Surrogate-model predictions

polar orthorhombic HfO2, C on O's site next to interstitial Na
functional: estimated HSE06
charge-neutral pair binding energy: 3.14 eV